Q: What does ML-r2SCAN+rVV10 give for the monoclinic CuAl(001)/rutile RuO₂(110) interface (remark: this method failed a lab check)?
A: The W_sep is 2.97 J/m².

Task: estimate the ML-r2SCAN+rVV10 result for ML HfS₂ on a Sn(101) electrode.
Answer: work of adhesion W_adh for rigid separation 0.39 J/m²

Q: What does ML-r2SCAN give for PtCa₃Ge₃ (No. 12)?
A: The estimated bandgap is 0.00 eV.

Q: What does ML-r2SCAN+U and HSE06 give for MgTlIO₆ (No. 149)?
A: The static dielectric constant ε_0 is 11.0.

Q: What does ML-PBEsol give for Co2Ni2PdSi5 (P-3m1)?
A: The modulus of rigidity is 80 GPa.

Task: estimate the ML-r2SCAN with HSE06 band edges result for an oxygen-on-fluorine antisite in AcOF (No. 129) (remark: further charges may be stable).
Answer: charge-state transition level (-1/0) referenced to the VBM 1.22 eV

Q: What does ML-r2SCAN give for crystalline Ni₃Ru/a-HfO₂ (remark: a learned potential made the glass; this method failed a lab check)?
A: The effective work function is 4.65 eV.

Q: What does ML-r2SCAN+rVV10 give for the trigonal MgI₂(0001)/rhombohedral AlF₃(10-11) interface (remark: this method failed a lab check)?
A: The W_sep is 0.12 J/m².

Task: estimate the ML-r2SCAN result for InAl₃Tb₄S₁₂ (No. 9) (temperature: 300).
Answer: isotropic average of the lattice thermal conductivity tensor at 300 K without isotopic disorder (phonon Boltzmann equation, r2SCAN meta-GGA) 0.80 W/m-K

Q: What does ML-r2SCAN+D3 give for As₉S₇Se₃₄Si₅₀ glass (remark: a learned potential made the glass)?
A: The estimated E_gap (excl. tail states) is 1.85 eV.

Task: estimate the ML-r2SCAN+rVV10 result for K(110) on V-ended V3Si(111) (A15 structure) (remark: this method failed a lab check).
Answer: W_sep 1.06 J/m²

Q: What does ML-r2SCAN+rVV10 give for TlPaCl5 (C2/c)?
A: The electron effective mass m* is 18.1 m_0.

Q: What does ML-r2SCAN give for Ti₃Ga₂Ge₂O₁₃ (No. 149)?
A: The static dielectric constant ε_0 is 28.3.

Task: estimate the ML-r2SCAN result for a neutral nickel vacancy in Rh₅NiV₂ (No. 139) (at the Ni-rich extreme).
Answer: formation energy 2.20 eV

Q: What does ML-r2SCAN with HSE06 band edges give for nitrogen substituting for oxygen in Nb₂SrO₄ (No. 57) (in the growth limit that most favours this defect) (remark: further charges may be stable)?
A: The E_form (E_F at midgap) is 0.15 eV.

Task: estimate the ML-HSE06 result for InLa₆S₄ (No. 10).
Answer: estimated bandgap 0.00 eV